crystal; symmetry; system; functional; remark; result
tetragonal AlF5; I4/m, no. 87; -; ML-DFT-HSE06; -; electronic permittivity 1.93
amorphous Si28.2Sr13.3O36.3N22.2; -; -; ML-DFT-HSE06; a learned potential made the glass; estimated gap with tail states 4.15 eV
triclinic Ba24CrZr5O36; P-1, no. 2; -; ML-DFT-r2SCAN; -; shear modulus 41.9 GPa
amorphous Ag66Hf25Ti9 oxide; -; -; ML-r²SCAN+rVV10; a learned potential made the glass; density 8.14 g/cm³
rhombohedral NiIr2Pd; R-3m, no. 166; -; ML-DFT-r2SCAN; -; plasma frequency 6.72 eV
LaAl0.75Y0.25O3/KTaO3, coherently strained to (001)-oriented KTaO3; -; -; an ML model of a dielectric-dependent hybrid with spin–orbit coupling; this method failed a lab check; electron barrier from the first layer into the second -2.54 eV
tetragonal CsSbClF3; I-42m, no. 121; (001)-oriented surface; ML-r²SCAN+D4; -; surface energy 0.15 J/m²
Ba0.5Sr0.5HfO3/Sr0.5Pb0.5HfO3, coherently strained to (001)-oriented Ba0.5Pb0.5HfO3; -; -; an ML model of a dielectric-dependent hybrid with spin–orbit coupling; this method failed a lab check; electron barrier from the first layer into the second -0.50 eV